ML estimates for real and hypothetical materials

Compound; Symmetry; System; Method; Remark; Result
AuPt₇Pd₄In₄; P4/mmm; -; ML-r2SCAN; -; shear modulus 55 GPa
Cs9Te4As3S18; Pnma; (001) surface, from the bulk band edges; ML-HSE06; -; ionization energy 4.97 eV
Zr₂LuN₃; C2/m; -; ML-r2SCAN; -; heat of formation -2.00 eV atom⁻¹
barium in platinum at 800 K; -; -; ML-r2SCAN; -; ΔG_seg (bulk → GB) -1.92 eV
zirconium in gold at 550 K; -; -; ML-r2SCAN; -; ΔG_seg (bulk → GB) -0.21 eV
Ir₉Ni₁₀Fe₃Mn₅; Pm; -; ML-r2SCAN; -; Drude plasma frequency 2.80 eV
amorphous Ge44Te15Se35Ga6; -; -; ML-HSE06; a learned potential made the glass; estimated Eg (without band tails) 1.63 eV
Sr₃SiO₅; P6₃mc; for T = 300 K; ML-r2SCAN; -; isotopically pure κph 2.19 W m-1 K-1
PdErGe; P6̄2m; Pd–Ge exchange defect, charge: 0; ML-r2SCAN; -; energy cost of swapping two nearby atoms 1.28 eV
(001) AgSm₂CsSe₄ surface; Cmcm; -; ML-r2SCAN; -; surface energy 0.45 J m⁻²
(112) Tl₂Se₂S surface; I4₁md; -; an ML model of the study of adsorption in HSE06+D4 (starting from r2SCAN+rVV10's structures); -; CO adsorption energy (HSE06+D4) -0.24 eV
Hf₀.₆Y₀.₄O₁.₈/4H-SiC interface; -; -; ML-r2SCAN with hybrid band edges; "a learned potential made the glass; this method failed a lab check"; ΔEc (insulator relative to the semiconductor) 0.59 eV
V3Te4Se8I2Br; P4mm; -; ML-r2SCAN; -; estimated bandgap 0.72 eV
RhSrBaGe; R3m; -; ML-r2SCAN+rVV10; -; shear modulus 6.5 GPa
Ga₃In₂AlF₁₈; Pm; neutral vacant F site (Va(F)), F-rich growth conditions; ML-r2SCAN; -; E_form 4.75 eV
CuZn(110)/fluorite-structured CdF₂(110) interface; -; -; ML-r2SCAN+rVV10 with HSE06 band edges; -; ΦBn 0.55 eV
AlGaAs₂; R3m; Sn atom occupying an As lattice site (Sn(As)); ML-HSE06; further charges may be stable; acceptor level (0/-) above Ev 0.48 eV
amorphous Er0.7B0.3O1.5 on GaN; -; -; ML-r2SCAN with hybrid band edges; "a learned potential made the glass; this method failed a lab check; 4f levels left out"; ΔEc (insulator relative to the semiconductor) 2.18 eV
ScAl₃(110) contact to AlP(110); -; -; ML-r2SCAN+rVV10 with HSE06 band edges; this method failed a lab check; ΦBn 0.74 eV
Ag2BeSnTe4; I-42m; -; ML-r2SCAN; -; shear modulus 16.9 GPa
TaN(110)/1L-arsenene junction; -; -; ML-r2SCAN+rVV10 with HSE06 band edges; this method failed a lab check; ΦBn 0.92 eV
amorphous In₂₅Sb₅₁Se₂₄ (at.%); -; -; ML-r2SCAN; a learned potential made the glass; static relative permittivity εr 37.1
interface between HfSi₂ and N-terminated diamond(111); -; -; ML-r2SCAN; -; interface energy per unit area 3.90 J m⁻²
(0001) Al₂LiO₄H surface; P3̄m1; -; ML-r2SCAN; -; surface energy 0.71 J m⁻²